Machine-learning estimates, not calculations

polar orthorhombic hafnium(IV) oxide (Pca2₁), defect pair of a Mn atom occupying a Hf lattice site and a Si atom occupying an O lattice site / ML-predicted HSE06 (remark: shallow levels aren't counted) / E(3+/4+) - E_VBM 2.34 eV